Estimates for ideal, clean interfaces

{"formula": "film of MAX-phase Ti₂AlN (101̄0) on hexagonal Tm (0001)", "xc": "surrogate r²SCAN+rVV10", "work of separation [J/m²]": 2.4}